# Surrogate-model predictions for known or invented materials

1. Y2MgMn6Os3B6 in P4mm: ML-r²SCAN estimated band gap 0.00 eV
2. Yb2CaSe4 in Fd-3m: ML-r2SCAN+rVV10 estimated band gap 0.12 eV
3. TbHO in P21/c: ML-r²SCAN (remark: 4f levels left out) estimated band gap 3.69 eV
4. PdIr7N16 in P1: ML-r²SCAN estimated band gap 0.00 eV
5. BaCaTi2Ge4O14 in C2: ML-GGA-PBEsol estimated band gap 3.02 eV
6. Zn12SnGe7Te20 in P21/m: ML-r2SCAN+rVV10 estimated band gap 0.87 eV
7. KCu11Ga20 in P-3m1: ML-r2SCAN+rVV10 estimated band gap 0.00 eV
8. Eu(NH3)2Br2 in C2/m: ML-r2SCAN+rVV10 estimated band gap 0.68 eV